Surrogate-model predictions

| Formula | Functional | Remark | Ideal work of separation [J/m2] |
|---|---|---|---|
| fcc Au(110) on top of orthorhombic Li$_2$PdO$_2$(011) | estimated r2SCAN+rVV10 | this method failed a lab check: work of separation | 1.01 |
| orthorhombic Co$_2$Si(100) on top of α-Ti$_2$Se(100) | estimated r2SCAN+rVV10 | - | 4.43 |